Surrogate-model predictions

compound & functional & ideal work of separation (W$_{sep}$) [J/m2] \\
\hline
V(110) (Im-3m)/HfSi(110) (Pnma) stack & ML-predicted r2SCAN+rVV10 & 3.69 \\
W(100) (Pm-3n)/V(111) (Im-3m) stack & ML-predicted r2SCAN+rVV10 & 5.91 \\